Predictions of a model fitted to DFT for materials that may not exist

We ran ML-r²SCAN+rVV10 with HSE06 band edges on a Tl (0001) coating on Sc₂Si₂O₇ (110) and found that its Schottky barrier Φ_n is 1.5 eV. When the (001) face of Hg₂Rh (space group I4/mmm, No. 139) is calculated with ML-RPBE, the RPBE-calculated oxygen adsorption energy ΔE_O* is 2.2 eV. When the (0001) surface of Ba3AlTe5 (space group P63/mcm) is calculated with ML-r²SCAN+rVV10, the surface formation energy is 0.5 J m⁻². When AuCaLaBiO6 (space group Pc) is calculated with ML-r²SCANh, the enthalpy of formation is -2.0 eV/atom. We ran ML-r2SCAN meta-GGA on the (101̄1) face of Rb₃SrMnN₃ (space group R3̄, No. 148) and found that its surface formation energy is 0.2 J m⁻². We ran ML-r²SCAN+U on Ba₃Nb₂O₇ (space group I4/mmm, No. 139) and found that its estimated bandgap is 0.0 eV. We ran ML-r²SCAN with HSE06's shift on glassy tantalum aluminum oxide (Ta₀.₆Al₀.₄O₂.₁) (remark: a learned potential made the glass; this method failed a lab check) and found that its estimated optical gap E_opt from Tauc extrapolation is 4.8 eV. We ran an ML model of a dielectric-dependent hybrid with spin–orbit coupling on the β-Ga₁.₂₅Al₀.₇₅O₃/β-Ga₁.₇₅In₀.₂₅O₃ interface on β-Al₀.₂₅Ga₁.₇₅O₃(2̄01) (remark: this method failed a lab check) and found that its CBO (β-In₀.₂₅Ga₁.₇₅O₃ relative to β-Al₀.₇₅Ga₁.₂₅O₃) is -0.7 eV. When CaSbO₂F (space group P2₁/m, No. 11) is calculated with ML-r²SCAN+rVV10, the hole effective mass m_p* is 1.3 m_e. When Y₂RuZn₄ (space group P4/nmm, No. 129) is calculated with ML-r2SCAN meta-GGA, the K_0 is 92 GPa. When TlZn(ClO2)3 (space group R3) is calculated with ML-r2SCAN meta-GGA, the hole effective mass m_p* is 4 m_e. We ran ML-r2SCAN meta-GGA on the (111) surface of GeSr7 (space group Fm-3m) and found that its surface formation energy is 0.4 J m⁻². We ran ML-r2SCAN meta-GGA on the (110) surface of BaPb (space group Cmcm) and found that its surface formation energy is 0.5 J m⁻². When AsP₁₄S₂ (space group P1̄, No. 2) (temperature: 300) is calculated with ML-r²SCAN+rVV10, the isotopically pure average lattice thermal conductivity at 300 K (r2SCAN, BTE) is 5 W/(m·K). We ran ML-r²SCAN+rVV10 with HSE06 band edges on a film of tetragonal Ga₂AsP (100) [zincblende (110)] on hexagonal Li₃P (0001) and found that its VBO (Ga₂AsP relative to Li₃P) is 0.1 eV. We ran ML-r²SCAN+rVV10 with HSE06 band edges on Al(111) on LaScO3(001) (orthorhombic perovskite structure) and found that its Schottky barrier Φ_n is 1.7 eV.